Surrogate-model predictions

NiBr2 (0001) [R-3m]/FeP2 (010) [Pnnm] junction
functional: estimated r²SCAN+rVV10
W_sep: 0.26 J/m²

NaScO2 (10-14) [R-3m]/GaP (110) [F-43m] junction
functional: estimated r²SCAN+rVV10
W_sep: 0.46 J/m²

AlB2 (0001) [P6/mmm]/CoSn (10-10) [P6/mmm] junction
functional: estimated r²SCAN+rVV10
W_sep: 3.01 J/m²

ScSe (100) [Fm-3m]/Zr5Si3 (10-10) [P63/mcm] junction
functional: estimated r²SCAN+rVV10
W_sep: 1.96 J/m²

LuRh2 (100) [Fd-3m]/Cu3Au (110) [Pm-3m] junction
functional: estimated r²SCAN+rVV10
W_sep: 3.71 J/m²

RbI (110) [Fm-3m]/HfO2 (011) [Pbca] junction
functional: estimated r²SCAN+rVV10
W_sep: 0.69 J/m²

AuZn (110) [Pm-3m]/ZrO2 (101) [P42/nmc] junction
functional: estimated r²SCAN+rVV10
remark: this method failed a lab check: work of separation
W_sep: 0.99 J/m²

InTe (111) [Fm-3m]/Bi (01-15) [R-3m] junction
functional: estimated r²SCAN+rVV10
W_sep: 0.72 J/m²